Potassium replacing radium in Lu2 O5 Ra2 in C2/m, #12 was studied in ML-r2SCAN with HSE06 band edges (remark: further charges may be stable), where its (0/-1) charge transition level above the VBM equals 0.8 eV.

Within ML-r2SCAN+rVV10, non-crystalline Ge15Te74Se11 (at.%) (remark: a learned potential made the glass) is found to have a Young's modulus E of 18 GPa.